# Estimates from a network trained on simulations (not simulated directly)

ML-r2SCAN with HSE06 band edges gives iron at the magnesium position in orthorhombic magnesium molybdenum nitride (Mg3MoN4) (space group Pmn21, #31) (remark: further charges may be stable) an ε(+/0) − Ev of 2.41 eV.
ML-DFT (r2SCAN) gives TaCr2 (space group Fd-3m) a bulk modulus K of 264 GPa.